Rough figures, taken from calculations and perturbed at random

HfZrO4, interstitial P atoms, q = +5, ordered ferroelectric | approximate r2SCAN (remark: r2SCAN's barrier changed by -0.33 eV from the smaller supercell to the larger, so it may not be converged in the cell's size) | rate-limiting migration barrier (along [1 0 0]): 1.46 eV
monoclinic HfO2 (P21/c), 1NN complex of Si occupying one Hf site with the W-on-Hf substitution | approximate HSE06 | binding energy (positive if they attract) (between neutral defects): -0.4 eV
diamond-cubic Ge (Fd-3m), N substituting for Ge paired with substitutional N on the Ge sublattice | approximate HSE06 | binding energy evaluated at the conduction band's bottom: 1.42 eV
diamond cubic Si (Fd-3m), Se-on-Si substitution immediately neighbouring the Si_i defect | approximate HSE06 (remark: Se_Si–Si_i(0) has rearranged away from the named sites) | complex binding energy with E_F at the conduction band's bottom: 3.42 eV
α-Al2O3, germanium on the aluminum site beside carbon at an oxygen site | approximate HSE06 | binding energy (positive if they attract) (between neutral defects): 4.27 eV
wurtzite GaN (P63mc), As on N's site next to Li on Ga's site | approximate HSE06 (remark: As_N–Li_Ga can rearrange into a lower defect) | binding energy in the neutral charge state: 1.57 eV